# Properties predicted by machine learning for possibly hypothetical materials (not calculations)

Calculations on a RhTe/c-BN(001) stack with ML-r²SCAN with HSE06 band edges (remark: this method failed a lab check) yield a Φ_Bn of 3.53 eV.

With ML-r²SCAN, we obtain for a neutral palladium vacancy in tetragonal intermetallic Ca3Pd15Bi2 (P4/mmm) (Pd-rich limit) a ΔE_f of 0.39 eV.

With ML-r²SCAN+rVV10, we obtain for amorphous Ti54Zr25La21 oxide (remark: a learned potential made the glass) an elastic modulus of 114 GPa.

With an ML model of a dielectric-dependent hybrid + spin-orbit coupling, we obtain for the interface of KxNa1−xTaO3 (x = 0.5) with YInO3, coherently strained to (001)-oriented KTa0.75Sb0.25O3 (remark: this method failed a lab check) a conduction band offset of YInO3 with respect to K0.5Na0.5TaO3 of 1.16 eV.

With ML-r²SCAN, we obtain for Nb2TcB2 (P4/mbm) a formation energy from the elements of -0.73 eV/atom.

With ML-r²SCAN+rVV10, we obtain for the interface between NiAl(110) and rutile-structured SnO2(110) (remark: this method failed a lab check) a W_sep of 1.79 J m⁻².

With ML-r²SCAN+rVV10, we obtain for tetragonal intermetallic Ba2MgZnCo4 (I-4m2) a formation energy from the elements of 0.15 eV/atom.

Calculations on the HfSiS(001)/Y2MoO6(100) interface with ML-r²SCAN+rVV10 with HSE06 band edges (remark: this method failed a lab check) yield a Φ_Bn of 0.50 eV.

Calculations on monoclinic intermetallic Mg2Ag5 (C2/c) with ML-r²SCAN yield a K_0 of 84 GPa.

With ML-GW (G0W0 from r²SCAN), we obtain for orthorhombic barium cerium zirconium sulfide Ba3CeZr2S9 (Cmmm) a predicted electronic band gap of 1.80 eV.

With ML-LDA, we obtain for orthorhombic intermetallic Ti4NiGa3 (Pmm2) a predicted electronic band gap of 0.00 eV.

Calculations on P-6m2 WN(10-10) on I-42d SiO2(100), fit 2 with ML-r²SCAN+rVV10 (remark: this method failed a lab check) yield a W_sep of 1.90 J m⁻².